Estimates, from a fitted model

For each compound: ML-estimated optical dielectric constant; ML-estimated band gap [eV]; ML-estimated heat conductivity [W/(m K)]; ML-estimated melting point [kelvin]
CoTl<sub>3</sub>Br<sub>5</sub>: 4.65 2.76 0.406 619
Al<sub>0.384</sub>Ga<sub>0.256</sub>In<sub>0.13</sub>B<sub>0.23</sub>N: 4.61 3.98 7.2 1895
Gd<sub>0.6</sub>Y<sub>0.4</sub>VO<sub>4</sub>: 4.06 3.63 6.9 1942
Sr<sub>2</sub>CuF<sub>2</sub>O<sub>2</sub>: 4.04 2.13 4.18 1584
GdAsS<sub>4</sub> (space group I4<sub>1</sub>/amd, No. 141): 6.1 2.52 2.38 1215
O<sub>3</sub>Sc<sub>0.02</sub>Ti<sub>0.98</sub>Y (space group Pnma, No. 62): 4.31 1.30 3.24 2397
Al<sub>0.9</sub>Ga<sub>0.1</sub>N: 4.23 5.67 27.7 2468
Pr0.1La0.9I3: 5.2 3.20 0.55 1030
Rb<sub>1.44</sub>Mn<sub>1.54</sub>Ti<sub>6.46</sub>O<sub>16</sub>: 4.59 2.06 2.09 1659
Ho<sub>1.98</sub>Lu<sub>0.02</sub>O<sub>3</sub>: 3.55 5.33 8.3 2683
EuH3: 6.8 1.99 4.91 961
Ba<sub>2</sub>GeO<sub>4</sub>: 3.43 5.10 2.17 1880
Ho<sub>0.9</sub>Pr<sub>0.1</sub>AsO<sub>4</sub>: 3.28 5.57 7.2 1885
In<sub>4</sub>Na<sub>3</sub>SbTe<sub>6</sub>Se<sub>4</sub>: 7.2 1.42 0.498 823
Zn0.83Fe0.17O: 3.83 3.27 9.9 1877
Pd0.95Pt0.05Se1.9: 16.2 0.54 9.6 1005
YSrAsO: 6.8 1.84 3.05 2064
Dy0.71Ca0.29MnO3: 5.5 1.45 2.70 2008
KEuO2: 3.64 3.50 4.19 1907
SnBe<sub>4</sub>LiP<sub>2</sub>N<sub>7</sub>: 4.75 3.63 6.5 1634
Cs<sub>2</sub>BBr<sub>5</sub>: 2.89 4.78 0.443 587
Zn4TaGaO8: 3.86 3.74 3.28 1823
FeIn<sub>2</sub>O<sub>4</sub> (space group Fd-3m, No. 227): 4.14 1.95 7.5 1973
Ge<sub>0.01</sub>Si<sub>0.99</sub>: 11.7 1.11 64 1599